At the ML-r2SCAN level, Ga1 Mn4 Si3 (space group R3, #146) shows a ρλ figure of merit along the worst transport axis of 29 ×10⁻¹⁶ Ω m². According to ML-r2SCAN, Ga2 Ir4 Mo4 Rh1 Zr2 (space group Pmm2, #25) has a ρλ figure of merit along the worst transport axis of 43 ×10⁻¹⁶ Ω m². At the ML-r2SCAN level, Si2 W3 (space group I4/mmm, #139) shows a ρλ figure of merit along the worst transport axis of 24 ×10⁻¹⁶ Ω m². According to ML-r2SCAN, Co1 Mo2 Rh1 (space group P4/mmm, #123) has a ρλ figure of merit along the worst transport axis of 10 ×10⁻¹⁶ Ω m². According to ML-r2SCAN, Cu3 Hf1 Sc2 (space group Cmmm, #65) has a ρλ figure of merit along the worst transport axis of 14 ×10⁻¹⁶ Ω m². At the ML-r2SCAN level, Mg1 Sc2 Zr1 (space group P4/mmm, #123) shows a ρλ figure of merit along the worst transport axis of 30 ×10⁻¹⁶ Ω m². According to ML-r2SCAN, Sb2 V1 Zr6 (space group P-62m, #189) has a ρλ figure of merit along the worst transport axis of 43 ×10⁻¹⁶ Ω m². According to ML-r2SCAN, Ag1 Sc1 Y2 (space group Pmma, #51) has a ρλ figure of merit along the worst transport axis of 42 ×10⁻¹⁶ Ω m². According to ML-r2SCAN, Zr2VAlN (space group P4/mmm) has a ρλ figure of merit along the worst transport axis of 22 ×10⁻¹⁶ Ω m². At the ML-r2SCAN level, Ga1 Ru2 Sr2 Zn3 (space group P2_1/c, #14) shows a ρλ figure of merit along the worst transport axis of 47 ×10⁻¹⁶ Ω m². At the ML-r2SCAN level, In6 Rh5 Ti1 (space group Cmce, #64) shows a ρλ figure of merit along the worst transport axis of 35 ×10⁻¹⁶ Ω m². At the ML-r2SCAN+rVV10 level, C4 Fe3 Re3 Y6 (space group R3m, #160) shows a ρλ figure of merit along the worst transport axis of 98 ×10⁻¹⁶ Ω m². According to ML-r2SCAN, Ag1 Ga1 La3 Pd1 Sc3 (space group P6_3/mmc, #194) has a ρλ figure of merit along the worst transport axis of 34 ×10⁻¹⁶ Ω m². At the ML-r2SCAN level, In2 Mg1 (space group P4/mmm, #123) shows a ρλ figure of merit along the worst transport axis of 10 ×10⁻¹⁶ Ω m². At the ML-r2SCAN level, In1 O1 Y3 (space group Cmcm, #63) shows a ρλ figure of merit along the worst transport axis of 76 ×10⁻¹⁶ Ω m². According to ML-r2SCAN, Al1 Ca1 Cu2 P1 (space group Imm2, #44) has a ρλ figure of merit along the worst transport axis of 24 ×10⁻¹⁶ Ω m².